{"compound": "Ga2 N4 Si1 Zn1(102) surface", "space_group": "No. 121", "method": "ML-DFT-r2SCAN", "occupied surface-state energy relative to the VBM [eV]": 0.7}